{"formula": "Cs3LuSb2O6", "sg": "C2, No. 5", "xc": "ML-DFT (r2SCAN)", "remark": "without LO-TO splitting", "highest optical phonon frequency at Γ [cm-1]": 736}
{"formula": "NaMo2(TaO4)3", "sg": "C2", "xc": "ML-r2SCAN+U", "remark": "without LO-TO splitting", "highest optical phonon frequency at Γ [cm-1]": 903}
{"formula": "AgZn2InS4", "sg": "P3m1, No. 156", "xc": "ML-r2SCAN+rVV10", "remark": "without LO-TO splitting", "highest optical phonon frequency at Γ [cm-1]": 371}
{"formula": "CaRhF7", "sg": "Imma, No. 74", "xc": "ML-DFT (r2SCAN)", "remark": "without LO-TO splitting", "highest optical phonon frequency at Γ [cm-1]": 697}
{"formula": "Pr4ScCrNi3O12", "sg": "P-1", "xc": "ML-r2SCAN+U", "remark": "without LO-TO splitting", "highest optical phonon frequency at Γ [cm-1]": 666}
{"formula": "Ba2Ni(AlO3)2", "sg": "C2/m, No. 12", "xc": "ML-r2SCAN+U", "remark": "without LO-TO splitting", "highest optical phonon frequency at Γ [cm-1]": 797}
{"formula": "bischofite (MgCl2·6H2O)", "xc": "ML-r2SCAN+rVV10", "remark": "without LO-TO splitting", "highest optical phonon frequency at Γ [cm-1]": 3775}
{"formula": "Y3CuTe5", "sg": "Cm", "xc": "ML-r2SCAN+rVV10", "remark": "without LO-TO splitting", "highest optical phonon frequency at Γ [cm-1]": 194}
{"formula": "CuZn2GaS4", "sg": "I-4, No. 82", "xc": "ML-DFT (r2SCAN)", "remark": "without LO-TO splitting", "highest optical phonon frequency at Γ [cm-1]": 353}
{"formula": "Rb2HgP2O7", "sg": "P21/c, No. 14", "xc": "ML-DFT (r2SCAN)", "remark": "without LO-TO splitting", "highest optical phonon frequency at Γ [cm-1]": 1182}
{"formula": "Rb4GeSe4", "sg": "Pnma", "xc": "ML-r2SCAN+rVV10", "remark": "without LO-TO splitting", "highest optical phonon frequency at Γ [cm-1]": 280}
{"formula": "Ag7CdZrTa7O24", "sg": "R3, No. 146", "xc": "ML-r2SCANh", "remark": "without LO-TO splitting", "highest optical phonon frequency at Γ [cm-1]": 923}